| Compound | Space group | Theory | Remark | Result |
|---|---|---|---|---|
| Pd(001) on GaN(11−20) (wurtzite structure) | - | ML-r2SCAN+rVV10 | this method failed a lab check | Wad (capped at 2γ_metal) 2.28 J/m² |
| Na3MgV2O6 | P1 | ML-r2SCAN+U shifted to the HSE06 gap | - | threshold energy for direct absorption of 1 per micrometer 2.14 eV |
| NbMoO2Br4 | #15 | ML-hybrid DFT (HSE06) | - | reflectivity below the band gap 0.147 |
| intermetallic WCr3Ir4 | #139 | ML-DFT (r2SCAN) | - | ρλ product along the best axis 9.9 ×10⁻¹⁶ Ω m² |
| Zr6ZnAs2 | P-62m | ML-r2SCAN+rVV10 | - | predicted band gap in the presence of spin-orbit coupling 0.00 eV |
| Ti3NbFe6Mo9O44 | #14 | ML-r2SCAN+U | - | separation of the two highest valence bands in the VBM spin channel 0.006 eV |
| intermetallic TiTaNbZn | #47 | ML-DFT (r2SCAN) | - | interband part of Im ε(ω) at a photon energy of 0.75 eV 62 |
| SiF4 (tetrafluorosilane) | #14 | ML-r2SCAN+rVV10 | - | DOS effective mass md* of the conduction band 0.67 mₑ |